Machine-learning estimates, not calculations

Crystal	Functional	Remark	Result
P-43m Cu3NbSe4(110)/P4_2/mnm CoF2(100) interface	ML-r2SCAN+rVV10	-	work of interfacial separation 0.6 J/m2
Pm-3m YAg(110)/P-1 In4Sn3O12(001) interface	ML-r2SCAN+rVV10	this method failed a lab check: work of separation	work of interfacial separation 3.4 J/m2
Fd-3m YRh2(110) on Fm-3m Rh(110)	ML-r2SCAN+rVV10	-	work of interfacial separation 4.9 J/m2
Pm-3m SrMg(100)/Immm Nb3B4(001) interface	ML-r2SCAN+rVV10	-	work of interfacial separation 2.5 J/m2
P63/mmc C(0001) on R-3m Bi4Se3(0001)	ML-r2SCAN+rVV10	-	work of interfacial separation 0.3 J/m2
C2/m Ni3Sn4(001)/Fm-3m GeTe(110) interface	ML-r2SCAN+rVV10	this method failed a lab check: work of separation	work of interfacial separation 1.2 J/m2
Pm-3m Sr3BiN(100)/Pca2_1 ZrO2(100) interface	ML-r2SCAN+rVV10	-	work of interfacial separation 1.7 J/m2
Fm-3m InTe(111)/P6/mmm TaB2(10-11) interface	ML-r2SCAN+rVV10	-	work of interfacial separation 1.2 J/m2
P2_1/c Co2Al9(101)/P-3m1 TiS2(0001) interface	ML-r2SCAN+rVV10	this method failed a lab check: work of separation	work of interfacial separation 1.6 J/m2
C2/m TiO(20-1)/Im-3m Fe(110) interface	ML-r2SCAN+rVV10	-	work of interfacial separation 3.6 J/m2
Pm-3m Sc3InN(110)/P-3m1 SrMg2N2(0001) interface	ML-r2SCAN+rVV10	this method failed a lab check: work of separation	work of interfacial separation 1.5 J/m2
I4/mmm In(110)/P-43m Cu3TaS4(100) interface	ML-r2SCAN+rVV10	this method failed a lab check: work of separation	work of interfacial separation 0.8 J/m2
I4/mcm Mo5Si3(110)/Im-3m Nb(100) interface	ML-r2SCAN+rVV10	-	work of interfacial separation 5.1 J/m2
P-6m2 LiPd(0001)/Pnma TiSi(210) interface	ML-r2SCAN+rVV10	-	work of interfacial separation 3 J/m2
Pnma TiSi(110)/I-4 Ni3P(110) interface	ML-r2SCAN+rVV10	-	work of interfacial separation 2.9 J/m2
Fd-3m Ca2Ta2O7(110) on Fd-3m La2Zr2O7(110)	ML-r2SCAN+rVV10	-	work of interfacial separation 2.8 J/m2
Fm-3m VN(100) on P42/mnm TaO2(110)	ML-r2SCAN+rVV10	-	work of interfacial separation 1.3 J/m2
I4/mcm Zr2Ni(101)/Fm-3m ScSe(100) interface	ML-r2SCAN+rVV10	-	work of interfacial separation 1.6 J/m2
Im-3m Ta(111)/P6_3/mmc Nb2GaC(0001) interface	ML-r2SCAN+rVV10	-	work of interfacial separation 4.4 J/m2
P6/mmm ZrB2(10-11)/I4/mmm In(110) interface	ML-r2SCAN+rVV10	-	work of interfacial separation 1.9 J/m2
Fm-3m NaH(100)/Fd-3m La2Sn2O7(100) interface	ML-r2SCAN+rVV10	-	work of interfacial separation 1.4 J/m2
P6_3/mmc Ti(10-10)/Fm-3m Ni(111) interface	ML-r2SCAN+rVV10	-	work of interfacial separation 5.2 J/m2
P6_3/mmc Zr2InN(0001)/Pm-3n V3Sn(100) interface	ML-r2SCAN+rVV10	-	work of interfacial separation 3.7 J/m2
P6_3/mmc Hf2S(0001)/I4/mmm SrGa4(101) interface	ML-r2SCAN+rVV10	-	work of interfacial separation 2.9 J/m2
Fm-3m Fe3Si(111) on Fm-3m LaH2(111)	ML-r2SCAN+rVV10	-	work of interfacial separation 2.6 J/m2
Mo(110)/CaMoO4(112) stack	ML-r2SCAN+rVV10	this method failed a lab check: a work of adhesion's change between two substrates	work of separation (WoS) 1.4 J/m2
Cmcm YGe(001)/Pnma BaCO3(100) interface	ML-r2SCAN+rVV10	this method failed a lab check: work of separation	work of interfacial separation 0.9 J/m2
Ru(0001) on C-ended Ti3AlC(111) (antiperovskite structure)	ML-r2SCAN+rVV10	this method has passed no lab check, and failed one on pairs that react	work of separation (WoS) 5.2 J/m2
P-3m1 Ta2C(0001)/P-3m1 Tm2O2S(0001) interface	ML-r2SCAN+rVV10	this method failed a lab check: work of separation	work of interfacial separation 2.7 J/m2
La(001)/VC(110) stack	ML-r2SCAN+rVV10	this method has passed no lab check, and failed one on pairs that react	work of separation (WoS) 3.6 J/m2
Fm-3m CoSi2(110)/Fd-3m Si(100) interface	ML-r2SCAN+rVV10	this method failed a lab check: work of separation	work of interfacial separation 2.5 J/m2
P42/mnm MnF2(100) on P-3m1 ZrS2(0001)	ML-r2SCAN+rVV10	-	work of interfacial separation 0.3 J/m2